Estimated by a model fitted to DFT

Crystal & Functional & Remark & Work of separation [J/m²] \\
\hline
Cu$_{3}$Au(100) (Pm-3m) on a VB$_{2}$(10-12) (P6/mmm) substrate & surrogate r2SCAN+rVV10 & - & 3.9 \\
Si(110) (Fd-3m) on a CaCN$_{2}$(01-12) (R-3m) substrate & surrogate r2SCAN+rVV10 & - & 1.2 \\
Nb$_{3}$Au(110) (Pm-3n) on a LiPb(11-20) (R-3m) substrate & surrogate r2SCAN+rVV10 & - & 2.4 \\
Pm-3m NbIr3(111) on Pm-3m TiIr3(111) & surrogate r2SCAN+rVV10 & - & 6.4 \\
TiGa$_{3}$(112) (I4/mmm) on a HfGeTe$_{4}$(010) (Cmc2$_{1}$) substrate & surrogate r2SCAN+rVV10 & this method failed a lab check: work of separation & 0.6 \\
B-terminated aluminium diboride-type ZrB$_{2}$(0001) covered by TiN(001) & surrogate r2SCAN+rVV10 & this method has passed no lab check, and failed one on pairs that react & 2.8 \\
ZnGeN$_{2}$(010) (Pna2$_{1}$) on a MgIn$_{2}$S$_{4}$(100) (Fd-3m) substrate & surrogate r2SCAN+rVV10 & - & 1.3 \\
Y-terminated aluminium diboride-type YB$_{2}$(0001) covered by Ce(111) & surrogate r2SCAN+rVV10 & this method has passed no lab check, and failed one on pairs that react & 1.8 \\
TaS$_{2}$(0001) (P6$_{3}$/mmc) on a CoSi$_{2}$(111) (Fm-3m) substrate & surrogate r2SCAN+rVV10 & - & 1.2 \\
CsF(100) (Fm-3m) on a MgRh$_{2}$O$_{4}$(100) (Fd-3m) substrate & surrogate r2SCAN+rVV10 & - & 1.1 \\
Ni(111) (Fm-3m) on a Zr$_{5}$Al$_{3}$C(0001) (P6$_{3}$/mcm) substrate & surrogate r2SCAN+rVV10 & - & 4 \\
Im-3m V(110) on Cmcm YGe(111) & surrogate r2SCAN+rVV10 & - & 3 \\
K2NiF4-type Sr$_{2}$TiO$_{4}$(001) covered by Li(110) & surrogate r2SCAN+rVV10 & this method failed a lab check: a work of adhesion's change between two substrates & 1 \\
ZrSiSe(001) (P4/nmm) on a ThN(100) (Fm-3m) substrate & surrogate r2SCAN+rVV10 & - & 1.9 \\
Bi$_{2}$Te$_{3}$(0001) (R-3m) on a ZnGeO$_{3}$(0001) (R-3) substrate & surrogate r2SCAN+rVV10 & - & 0.4 \\
Sr$_{3}$P$_{4}$(100) (Fdd2) on a LaYO$_{3}$(100) (Pnma) substrate & surrogate r2SCAN+rVV10 & - & 1.3 \\
TaB$_{2}$(10-11) (P6/mmm) on a LaBi(100) (Fm-3m) substrate & surrogate r2SCAN+rVV10 & - & 1.5 \\
Ti$_{2}$O(10-10) (P-3m1) on an Au(111) (Fm-3m) substrate & surrogate r2SCAN+rVV10 & - & 4.3 \\
TaN(11-20) (P-62m) on a Ba$_{5}$Sb$_{4}$(100) (Cmce) substrate & surrogate r2SCAN+rVV10 & this method failed a lab check: work of separation & 1.3 \\
PtAl(100) (P2$_{1}$3) on a HfTe$_{2}$(0001) (P-3m1) substrate & surrogate r2SCAN+rVV10 & - & 0.8 \\
Al(111) (Fm-3m) on a SrCl$_{2}$(110) (Fm-3m) substrate & surrogate r2SCAN+rVV10 & this method failed a lab check: work of separation & 0.3 \\
Pm-3m Ba3SnO(100) on Fm-3m Rh(100) & surrogate r2SCAN+rVV10 & - & 2.8 \\
TiB$_{2}$(0001) (P6/mmm) on a SrSn(001) (Cmcm) substrate & surrogate r2SCAN+rVV10 & - & 2.2 \\
WN(0001) (P-6m2) on a LuN(100) (Fm-3m) substrate & surrogate r2SCAN+rVV10 & this method failed a lab check: work of separation & 3.6 \\